Machine-learning estimates, not calculations

## 1T'-MoTe$_{2}$(001)/ScNiSb(110) stack
surrogate r2SCAN+rVV10 results
remark: this method failed a lab check: work of separation
interfacial work of separation: 0.8 J/m^2

## niobium digermanide (0001)/lanthanum oxychloride (001) stack
surrogate r2SCAN+rVV10 results
remark: this method failed a lab check: work of separation
interfacial work of separation: 0.8 J/m^2

## LaPt$_{2}$(111)/barium orthovanadate (0001) stack
surrogate r2SCAN+rVV10 results
remark: this method failed a lab check: work of separation
interfacial work of separation: 1.7 J/m^2

## tantalum disulfide (0001)/Pd$_{2}$Ge(10$\bar{1}$0) stack
surrogate r2SCAN+rVV10 results
interfacial work of separation: 1.2 J/m^2